These calculated values have been blurred a little, so none is exact

- 4H-SiC, B on the Si sublattice and Ga at a site normally held by Si side by side: approximate HSE06 neutral complex dissociation energy 0.84 eV
- HfO2 in Pca21, Y replacing a Hf atom next to Zr substituting for Hf: approximate HSE06 binding energy when E_F lies at mid-gap -0.19 eV
- rutile SnO2, Al substituting for Sn and a single Ga atom replacing Sn side by side: approximate HSE06 complex binding energy for total charge -1 0.28 eV
- wurtzite GaN, fluorine atom occupying a nitrogen site beside a fluorine atom occupying a nitrogen site: approximate HSE06 complex binding energy, F_N(+2) + F_N(+2) → F_N–F_N(+4) -1.39 eV
- HfZrO4 in Pc, C on O's site next to interstitial H, an ordered alloy: approximate HSE06 position of the +5/+3 level above the VBM 2.62 eV
- α-Al2O3, nearest-neighbour pair of F substituting for O and the Hf_Al substitutional defect: approximate HSE06 -1/-2 level relative to the VBM 7.61 eV
- C in Fd-3m, Mg substituting for C paired with a missing C atom: approximate HSE06 (remark: Mg_C–v_C(-3) may not be converged) reaction energy gain for Mg_C(-2) + v_C(-1) → Mg_C–v_C(-3) 6.48 eV
- zinc-blende SiGe in F-43m, Si vacancy beside a B_Si substitution, an ordered alloy: approximate HSE06 (remark: B_Si–v_Si can rearrange into a lower defect; B_Si(-1) can rearrange into a lower defect) binding energy (positive if they attract) (B_Si(-1) + v_Si(0) → B_Si–v_Si(-1)) 0.21 eV
- crystalline InGaZnO4, with Ga and Zn ordered in rows, nearest-neighbor pair of a vacancy on the In site and Sn substituting for Ga: approximate HSE06 (remark: Sn_Ga–v_In(-1) can rearrange into a lower defect; Sn_Ga–v_In can rearrange into a lower defect) binding energy (positive if they attract) (Sn_Ga(+1) + v_In(-2) → Sn_Ga–v_In(-1)) 0.48 eV